| compound | symmetry | system | functional | remark | result |
|---|---|---|---|---|---|
| Ba0.5Pb0.5HfO3/LaScO3 on BaSnO3(001) | - | - | an ML model of a dielectric-dependent hybrid + SOC | this method failed a lab check | conduction band lineup (second layer measured from the first layer) 1.27 eV |
| orthorhombic FeLiO4Si (101) surface | Pnma | - | ML-r²SCAN | - | VBM depth below vacuum 5.54 eV |
| triclinic Ba2MnO14P4Pt | P1 | - | ML-r²SCAN+U | - | CBM effective mass 12.9 mₑ |
| tetragonal N8P32PdSi16Zn7 | I-4 | - | ML-r²SCAN | - | shear modulus of elasticity 70 GPa |
| amorphous Co86Cu14 | - | - | ML-r²SCAN | a learned potential made the glass | energy of formation 0.14 eV atom⁻¹ |
| orthorhombic BaCuTaTe4 | I222 | V_Cu× defect, Cu-rich chemical potentials | ML-r²SCAN+rVV10 | - | E_f 0.80 eV |
| fcc platinum | - | dilute solid solution of yttrium | ML-r²SCAN | - | dissolution energy from the elemental solute -3.85 eV |
| GaP(110)–Au2Pb interface | - | - | ML-r²SCAN | - | interface energy E_int 0.64 J/m² |
| trigonal CoGa5 | P3121 | - | ML-r²SCAN | - | shear modulus of elasticity 51 GPa |
| amorphous Ta55La45 oxide | - | - | ML-r²SCAN with HSE06's shift | a learned potential made the glass; this method failed a lab check | predicted E_Tauc 5.04 eV |
| monoclinic BF8Sb | P21/c | - | ML-r²SCAN+rVV10 | - | bulk modulus B0 15.1 GPa |
| MoTe2 | P-6m2 | interstitial H, in the growth that favours it most | ML-r²SCAN+rVV10 with HSE06 band edges | further charges may be stable | defect formation energy with EF halfway between the VBM and CBM 1.16 eV |
| monoclinic LaPdZn11 | C2/m | - | ML-r²SCAN | - | shear modulus of elasticity 43.3 GPa |
| In(SeO3)F | P-1 | O and In on each other's sites, charge: 0 | ML-r²SCAN | - | formation energy of a close antisite pair 7.41 eV |
| amorphous LaSiOxNy (La:Si = 56:44, O:N = 87:13) | - | - | ML-r²SCAN | a learned potential made the glass | predicted band gap including tail states 3.65 eV |
| monoclinic BCaCu2HO4 | Pm | - | ML-r²SCAN | - | effective mass (holes) 2.20 mₑ |
| orthorhombic LiNaSc2Te4 (010) surface | Cccm | - | ML-r²SCAN+rVV10 | - | VBM depth below vacuum 4.00 eV |
| monoclinic Ge3Hf3O18Rb4SiTi | P21/c | - | ML-DD-RSH-CAM with spin-orbit coupling | - | predicted electronic band gap 7.52 eV |
| HgAl2Te4 | I-4 | - | ML-HSEsol | - | static dielectric constant ε0 11.3 |
| Si0.125Ge0.875/Si0.84375Ge0.15625 interface, pseudomorphic on Si(110) | - | - | ML-HSE06 + SOC | this method failed a lab check | valence band lineup (first layer measured from the second layer) 0.78 eV |
| Ag(111)/ZrO2-terminated BaZrO3(001) | - | - | ML-r²SCAN+rVV10 with HSE06 band edges | - | n-type Schottky barrier 1.83 eV |
| amorphous In0.13Si0.46Te0.41 | - | - | ML-r²SCAN+rVV10 | a learned potential made the glass | mass density (ρ) 4.47 g/cm3 |
| monoclinic Al8Ge21O2Si3Sr14Zn32 | Pm | - | ML-r²SCAN | - | predicted electronic band gap 0.00 eV |
| tetragonal ClLaSe | P4/nmm | - | ML-r²SCAN | - | shear modulus of elasticity 32.5 GPa |